Machine-learning estimates, not calculations

Crystal & Functional & Work of separation [J/m²] \\
\hline
Zr₂N₂S (0001) on a V₂O₅ (001) substrate & ML-r2SCAN+rVV10 & 0.79 \\